Properties predicted by machine learning for known or invented materials.

Crystal, Method, Remark, Electron barrier height [eV]
a-Zr0.7P0.3O2.15/Ge heterojunction, ML-r²SCAN with hybrid band edges, a learned potential made the glass; this method failed a lab check, 2.71
a-La0.5Ga0.5O1.09N0.27/Si heterojunction, ML-r²SCAN with hybrid band edges, a learned potential made the glass; this method failed a lab check, 1.02
a-Hf0.6Sc0.4O1.1N0.47/GaN heterojunction, ML-r²SCAN with hybrid band edges, a learned potential made the glass; this method failed a lab check, 1.09
a-NbO1.52N0.65/1L-MoS2 heterojunction, ML-r²SCAN with hybrid band edges, a learned potential made the glass; this method failed a lab check, 0.10